Surrogate-model predictions

With ML-estimated HSE06, we obtain for Sr replacing a Hf atom next to interstitial Mn in monoclinic HfO2 (P21/c) (remark: shallow levels aren't counted) a (+2/+1) level measured from the valence band maximum of 1.98 eV.